# ML estimates (not calculations)

With ML-HSE06, we obtain for La₄Zn₃Sn (R-3m, rhombohedral) an estimated energy band gap of 0.0 eV.